Output of a DFT surrogate for known or invented materials

We ran ML-r²SCAN+rVV10 with HSE06 band edges on Pnma Mg2SiO4(101) on P21/c As2Se3(010) and found that its VBM of Mg₂SiO₄ relative to As₂Se₃ is -1.20 eV.